Approximate values from a learned model

Compound; Symmetry; Theory; Remark; Result
non-crystalline Hf0.41Sc0.34Lu0.25O1.057N0.432; -; ML-r2SCAN+rVV10; a learned potential made the glass; density ρ 7.95 g/cm³
AgCoF4; No. 14; ML-r2SCAN; -; m_h* 4.2 m₀